Values estimated by a neural network for real and hypothetical materials (not first-principles results)

Task: estimate the ML-r2SCAN+rVV10 result for ordered Ca₃BiAs₀.₅P₀.₅ [P2₁/c] (T = 300 K).
Answer: phonon thermal conductivity of the isotopically pure crystal 0.94 W m-1 K-1

Q: What does ML-r2SCAN+rVV10 give for BaGeS₂ [P2₁/c]?
A: The r2SCAN-BTE orientationally averaged lattice thermal conductivity at 300 K in the isotopically pure limit is 1.26 W m-1 K-1.

Task: estimate the ML-r²SCAN result for Mg4Ti3GeO12 [R-3m].
Answer: r2SCAN-BTE orientationally averaged lattice thermal conductivity at 300 K in the isotopically pure limit 8.4 W m-1 K-1

Q: What does ML-r2SCAN+rVV10 give for BeSnSb₂ [I-42d] (temperature: 300)?
A: The r2SCAN-BTE orientationally averaged lattice thermal conductivity at 300 K in the isotopically pure limit is 21.8 W m-1 K-1.

Task: estimate the ML-r2SCAN+U result for La2CuAlO6 [I212121] (at 300 K).
Answer: phonon thermal conductivity of the isotopically pure crystal 3.9 W m-1 K-1

Q: What does ML-r2SCAN+U give for Mg2Mn4Co3F18 [R-3] (at 300 K)?
A: The phonon thermal conductivity of the isotopically pure crystal is 3.8 W m-1 K-1.

Task: estimate the ML-r2SCAN+rVV10 result for K₃Nb₂Br₉ [P6₃/mmc] (T = 300 K).
Answer: phonon thermal conductivity of the isotopically pure crystal 0.38 W m-1 K-1

Q: What does ML-r²SCAN give for CsK₂C₃N₃ [P2₁2₁2₁] (T = 300 K)?
A: The phonon thermal conductivity of the isotopically pure crystal is 0.63 W m-1 K-1.